ML estimates for known or invented materials

When a neutral missing Te atom in Hf5Ba8Te [I-4] (Te-rich limit) is calculated with ML-r²SCAN+rVV10, the formation energy is 4.31 eV. We ran ML-r2SCAN meta-GGA on a neutral missing S atom in Tl6Ba3B3PS9 [Cc] (S-rich limit) and found that its formation energy is 2.73 eV. We ran ML-r²SCAN+rVV10 on a neutral missing Cr atom in SnCrLiS4 [Imma] (Cr-rich limit) and found that its formation energy is 5.93 eV. When a neutral missing S atom in Cu3BiCs2S4 [P213] (S-rich limit) is calculated with ML-r2SCAN meta-GGA, the formation energy is 2.10 eV. When a neutral missing vanadium atom in lacunar spinel V4AlS8 [R3m] (V-rich limit) is calculated with ML-r²SCAN+rVV10, the formation energy is 3.98 eV. We ran ML-r2SCAN meta-GGA on a neutral missing Ir atom in Al12Ir6Ba [R-3m] (Ir-rich limit) and found that its formation energy is 2.92 eV. We ran ML-r²SCAN+rVV10 on a neutral Ca vacancy in K5CaTaP4 [Pna21] (Ca-rich) and found that its formation energy is 4.20 eV. We ran ML-r2SCAN meta-GGA on a neutral missing Y atom in Al4Ti2Y [Pmc21] (Y-rich limit) and found that its formation energy is 3.26 eV.